# Learned estimates of DFT results for real and hypothetical materials

As$_{2}$BeSn (space group I$\bar{4}$2d), vanadium on the Sn site by ML-r²SCAN with HSE06 band edges (remark: further charges may be stable) => acceptor ionization energy (0/-1) 0.35 eV
N$_{2}$O$_{2}$RaSi$_{2}$ (space group Pbcn), N vacancy by ML-DD-RSH-CAM (remark: further charges may be stable) => acceptor ionization energy (0/-1) 4.78 eV
SnTe (space group Pnma), Cr on the Sn site by ML-DFT-HSE06 (remark: further charges may be stable) => acceptor ionization energy (0/-1) 0.31 eV
Li3TaO4 (space group Pmn21), Li vacancy by ML-DFT-HSE06 (remark: further charges may be stable) => acceptor ionization energy (0/-1) 1.15 eV